Approximate values from a learned model for possibly hypothetical materials

With ML-DFT (r2SCAN), we obtain for Mn₄Fe₂₁P₁₄ in Pmmm (remark: without LO-TO splitting) a maximum zone-center phonon frequency (no LO-TO splitting) of 473 cm-1.
Calculations on a Sr_Ag center in AgCuZnSiTe₄ in I4̄ with ML-DD-RSH-CAM (remark: further charges may be stable) yield a trap level E_t − E_v (+1/0) of 1.11 eV.